Values estimated by a neural network for known or invented materials (not first-principles results)

We ran ML-r2SCAN on AgLiBa3O4 [Pa-3] and found that its bulk elastic modulus is 69 GPa.